Estimated by a model fitted to DFT

| Formula | Space group | Case | Theory | Result |
|---|---|---|---|---|
| Al2O3 | - | Ru interstitial [0], corundum | ML-predicted HSE06 | rate-limiting migration barrier 2.13 eV |
| Y2O3 | Ia-3 | +2 state of Se atom at an interstitial site, bixbyite | ML-predicted r2SCAN | migration energy 1.58 eV |
| bixbyite In2O3 | - | P(i), q = -1 | ML-predicted r2SCAN | diffusion barrier 1.69 eV |
| hexagonal La2O3 | - | As on O moving with a neighbouring V_O in charge state +1 | estimated r2SCAN | migration barrier 1.93 eV |
| TaC | - | Au_C with a neighbouring V_C, rock-salt | ML-estimated r2SCAN | migration enthalpy 4.11 eV |
| HfO2 | - | mobile interstitial Ru carrying total charge +2, polar orthorhombic | ML-predicted r2SCAN | migration enthalpy 3.21 eV |
| zinc-blende AlAs | - | C_As–V_As pair in charge state 0 | surrogate r2SCAN | migration enthalpy 2.58 eV |
| Si3N4 | - | Au on interstitial sites in charge state 0, β-phase | ML-estimated r2SCAN | migration barrier 0.24 eV |
| SiC | P63mc | Cr_C with a neighbouring V_C carrying total charge -2, 4H | surrogate r2SCAN | activation energy for migration 4.23 eV |
| wurtzite GaN | - | Zr_Ga–V_Ga complex, q = -2 | ML-predicted r2SCAN | rate-limiting migration barrier 2.39 eV |
| ZrO2 | P21/c | Nb migration by the interstitial mechanism, monoclinic, charge +1 | ML-r2SCAN | migration energy 2.79 eV |
| YF3 | Pnma | interstitial Lu atom carrying total charge +3, orthorhombic | ML-predicted r2SCAN | energy barrier for diffusion (excluding formation) 2.08 eV |
| NiSi | Pnma | Ag migration by the vacancy mechanism, orthorhombic, on Si's site, paired with a vacancy of Si | ML-estimated r2SCAN | long-range migration barrier 1.84 eV |
| SnO | P4/nmm | W_i, q = +2, tetragonal | estimated HSE06 | migration barrier 1.19 eV |
| ZnTe | F-43m | interstitial P atoms in the -1 charge state, zinc-blende | surrogate HSE06 | migration energy 0.72 eV |
| BeO | P63mc | interstitial Cr in charge state +2, wurtzite | estimated HSE06 | migration barrier 1.76 eV |
| Ge | - | Fe on interstitial sites in charge state +2, diamond-cubic | surrogate HSE06 | energy barrier for diffusion (excluding formation) 0.56 eV |
| CdTe | - | interstitial Ge atoms with charge +1, zinc-blende | ML-r2SCAN | migration enthalpy 0.58 eV |
| SiO2 | - | diffusing Ag interstitials in the +2 charge state, α-quartz | ML-estimated r2SCAN | kinetic barrier to long-range diffusion 0.21 eV |
| TiO2 | I41/amd | chlorine hopping via vacancies, anatase, on O's site, paired with a vacancy of O, charge +1 | ML-estimated r2SCAN | diffusion barrier 2.64 eV |
| BN | F-43m | Ge_i(0), zinc-blende | estimated r2SCAN | energy barrier for diffusion (excluding formation) 1.63 eV |
| zircon, ZrSiO4 | - | Pt interstitial in charge state 0 | ML-estimated HSE06 | migration barrier 0.6 eV |
| MoS2 | P63/mmc | Ta migration by the interstitial mechanism, bulk 2H, charge +2 | estimated r2SCAN | activation energy for migration 1.52 eV |
| AlN | P63mc | phosphorus migration by the vacancy mechanism, wurtzite, on N's site, paired with a vacancy of N, charge +3 | surrogate r2SCAN | diffusion barrier 3.12 eV |